Machine-learning estimates, not calculations

ML-HSE06 predicts that a complex of Al occupying one Zr site and substitutional Si on the Zr site at nearest-neighbour separation in Hf0.5Zr0.5O2 in hafnia's polar orthorhombic form, with Hf and Zr in alternate (001) planes has a binding energy of the pair in charge state -1 of 0.65 eV.
surrogate HSE06 gives a complex of a beryllium atom occupying a gallium site and a silicon atom occupying a phosphorus site in zinc-blende GaP a binding energy (Fermi level at the conduction band's bottom) of -0.53 eV.